Approximate values: calculated results with some random noise added.

What does approximate PBE0 give for the transition level above valence band (+1/0) of C on O's site next to C on O's site in monoclinic ZrO2 (P21/c) (remark: a level of C_O–C_O may be missing)? about 4.3 eV.
Going by approximate r2SCAN (VASP, relaxed), the shift of the electron barrier for the tin atom replacing silicon at film site 10, with 4 titanium and 3 silicon neighbours, in wide sample 10 of an amorphous Ti0.50Si0.50 contact to silicon should be about 0.0 eV.
Turning to the interface of SrTiO3 with K0.5Ag0.5NbO3 on SrTiO3(001), the approximate dielectric-dependent hybrid+SOC hole barrier from the first layer into the second amounts to -0.3 eV.
The approximate r2SCAN number for the transition level above valence band (+2/+1) of a vacancy–B defect pair (VGa–BGa) in wurtzite GaN (remark: B_Ga–v_Ga(+2) can rearrange into a lower defect; the host may rearrange around B_Ga–v_Ga(+2); B_Ga–v_Ga can rearrange into a lower defect) is -0.50 eV.
For the binding energy (positive if they attract) (between neutral defects) of a vacancy–Sc defect pair (VGa–ScGa) in wurtzite GaN (remark: Sc_Ga–v_Ga can rearrange into a lower defect), approximate HSE06 yields about 0.43 eV.
We consider Zr3Ga2 on AlSb(001) (remark: this method failed its lab check), for which the approximate r2SCAN with HSE06 band edges electron barrier is 0.50 eV.
